Estimates, from a fitted model

# ML-estimated band gap [eV]; ML-estimated volume per atom [Å³]; ML-estimated Debye characteristic temperature [K]; ML-estimated Young modulus [GPa]
Ba0.4Ca0.3Sr0.3MoO4 4.21, 14.81, 333, 80
CsTi0.96W1.04O6 (Fd-3m) 3.19, 15.37, 351, 130
CsLi2B0.92Au0.08S3 3.23, 23.3, 214, 24
CsGa2Cu3S5 2.54, 21.0, 286, 69
CuNi2H5O (P2_1/c) 1.85, 7.08, 443, 100
Zn2.6Ni0.4N2 1.78, 11.57, 438, 160
La0.7Gd0.3Cl3 6.11, 26.0, 226, 41
MgZn0.24Hg2.76Te4 0.62, 33.0, 147, 37
Lu0.25Yb0.75FeO3 2.05, 11.16, 461, 220
Ba0.6Sr0.4O 4.57, 19.42, 324, 110
NaRu4O8 (I4/m) 0.17, 10.84, 454, 160
Y2Se3 2.22, 27.8, 246, 66
Mg0.22Mn0.78GeN2 2.79, 12.07, 550, 190
Sr4Gd0.05Lu0.95O10B3 6.00, 13.43, 405, 100
RbYO2 5.58, 16.95, 400, 140
CdAlPS 2.70, 22.2, 326, 80
Ca0.1Sr0.9TiO3 (Pm-3m) 3.24, 11.88, 533, 270
Mn0.95Cd0.05IP0.08 2.26, 29.9, 151, 27
CaLa2Sc2H2O8 5.19, 12.45, 457, 150
Gd0.22Y0.78VO4 3.66, 13.49, 445, 130
KMg4P3 (R-3m) 1.88, 23.1, 396, 62
Rb2MnSb4S8 1.72, 27.0, 183, 29
BaLaHgBSe5 2.03, 26.7, 180, 47
NiO1.94Cl1.06 2.94, 14.19, 326, 68
PdOS 1.34, 16.12, 253, 57
CsZn0.2W1.8O6 3.41, 15.66, 271, 90
CoC2H6SeI3 1.97, 18.53, 156, 14
NaAl0.01In0.99SnS4 2.41, 25.8, 200, 30
La0.08Ga1.92O3 5.01, 10.56, 551, 210
B2CeFO4 (P-1) 4.02, 11.00, 528, 160
CeO0.9S0.1SbTe2 0.40, 26.8, 180, 54
CuAl0.2Ga0.8S2 2.60, 18.71, 353, 100